Within ML-r2SCAN+U, a (121) slab of Rb₂MnO₄ (space group Pnma) is found to have a surface energy of 0.28 J/m2.

A (310) slab of MgRa₃Mn₄O₁₂ (space group Im3̄) was studied in ML-r²SCAN, where its surface energy equals 0.90 J/m2.

A (013) slab of Li₃SI₂ (space group Imm2) was studied in ML-r²SCAN, where its surface energy equals 0.16 J/m2.

Within ML-r²SCAN, the (110) surface of TbCo8Al4 (space group I4/mmm) is found to have a surface energy of 2.12 J/m2.

A (010) slab of Sr(H₂PO₃)₂·H₂O (space group P1̄) was studied in ML-r2SCAN+rVV10, where its surface energy equals 0.35 J/m2.

The (01-15) surface of Ti8O4N (space group R-3m) was studied in ML-r²SCAN, where its surface energy equals 1.85 J/m2.

Within ML-r²SCAN, a (001) slab of Ti₆WO₁₅ (space group P2₁/m) is found to have a surface energy of 0.56 J/m2.

Within ML-r2SCAN+U, a (101̄) slab of Y₂Hf₃CrBi₂O₁₆ (space group P1̄) is found to have a surface energy of 0.90 J/m2.